Neural-network predictions for real and hypothetical materials.

| Formula | Symmetry | System | Theory | Remark | Result |
|---|---|---|---|---|---|
| In2 O5 Sr2 | Ima2, No. 46 | N substituting for O | ML-HSE06 | further charges may be stable | E(+1/0) - E_VBM 0.1 eV |
| La1 Pt1 | Cmcm, No. 63 | neutral vacant La site, La-rich | ML-r2SCAN | - | formation enthalpy 3.4 eV |
| (01-13) Cd2 O3 Sr1 surface | P-3m1, No. 164 | - | ML-r2SCAN | - | γ_surf 0.8 J/m2 |
| a-Sc0.7Er0.3O1.5/monolayer MoS2 interface | - | - | ML-r²SCAN with hybrid band edges | a learned potential made the glass; this method failed a lab check; 4f levels left out | Ec(Sc0.7Er0.3O1.5) - Ec(MoS2) 3.1 eV |
| C2 Ru1 Th1 | I4/mmm, No. 139 | neutral vacant C site, C-rich | ML-r2SCAN | - | formation enthalpy 0.0 eV |
| ZrVSi on top of ZnO (0001) | - | - | ML-r²SCAN with HSE06 band edges | this method failed a lab check | ΦBn -0.8 eV |
| Al (110)/SbI3 (0001) interface | - | - | ML-r²SCAN+rVV10 with HSE06 band edges | this method failed a lab check | ΦBn 0.1 eV |
| a-In31.3Ga6.3Si2O60.4 | - | - | ML-r²SCAN+rVV10 | a learned potential made the glass | material density 6.4 g cm⁻³ |
| silicon dioxide | P3_221, No. 154 | Nb substituting for Si | ML-r2SCAN | further charges may be stable | E(0/-1) - E_VBM 6.3 eV |
| amorphous FeCoB alloy (atomic ratio Fe:Co:B = 54:27:19) | - | - | ML-r2SCAN | a learned potential made the glass | formation energy per atom 0.0 eV per atom |
| a-CoSiNO (atomic ratio Co:Si:N:O = 46:37:11:6, ρ = 2.547 g/cm³) | - | - | ML-r²SCAN+rVV10 | a learned potential made the glass | E-modulus 198 GPa |
| Al (110)/BaCu2Se2 (100) interface | - | - | ML-r²SCAN+rVV10 with HSE06 band edges | this method failed a lab check | ΦBn 0.8 eV |
| (113) Au4 Sn3 surface | Cmcm, No. 63 | - | ML-r2SCAN | - | work function 4.5 eV |
| Be3 P4 Sb2 | P222_1, No. 17 | - | ML-r²SCAN+rVV10 | - | shear modulus of elasticity 54 GPa |
| Ta2MnV9C8 | C2/c | - | ML-r2SCAN | - | ΔHf -0.6 eV per atom |
| In2Pt2O | Fd-3m | - | ML-r²SCAN+rVV10 | - | bulk modulus B 153 GPa |